Surrogate-model predictions

At the ML-predicted r²SCAN+rVV10 level, GdGaO3(100) with a BaPd(010) overlayer (remark: this method failed a lab check: work of separation) shows a work of separation of 0.85 J/m².

At the ML-predicted r²SCAN+rVV10 level, CuPN2(101) with a Ti(10-10) overlayer (remark: this method failed a lab check: work of separation) shows a work of separation of 4.68 J/m².

At the ML-predicted r²SCAN+rVV10 level, ThNi2(0001) with a WP2(010) overlayer shows a work of separation of 3.98 J/m².

At the ML-predicted r²SCAN+rVV10 level, BiSe2(100) with a Ni3Se2(10-11) overlayer (remark: this method failed a lab check: work of separation) shows a work of separation of 0.98 J/m².

At the ML-predicted r²SCAN+rVV10 level, Cmcm ZrSi(111) on Cmc21 WP2(010) shows a work of separation of 2.32 J/m².

At the ML-predicted r²SCAN+rVV10 level, WSe2(0001) with a BaSi2O5(100) overlayer shows a work of separation of 0.26 J/m².

According to ML-predicted r²SCAN+rVV10, CuAl(001) with an YGe3(001) overlayer has a work of separation of 2.07 J/m².

According to ML-predicted r²SCAN+rVV10, Ag(110) with a LuRh2(100) overlayer has a work of separation of 2.8 J/m².

According to ML-predicted r²SCAN+rVV10, MgNb2O6(010) with a Ni(110) overlayer (remark: this method failed a lab check: work of separation) has a work of separation of 1.71 J/m².

At the ML-predicted r²SCAN+rVV10 level, P4/mmm TiAl(110) on Fd-3m Ge(110) (remark: this method failed a lab check: work of separation) shows a work of separation of 2.5 J/m².

At the ML-predicted r²SCAN+rVV10 level, I-43d Y2C3(110) on Pnma PrScO3(001) (remark: this method failed a lab check: work of separation) shows a work of separation of 1.76 J/m².

According to ML-predicted r²SCAN+rVV10, ZrS(001) with a Ta2AlC(0001) overlayer has a work of separation of 2.71 J/m².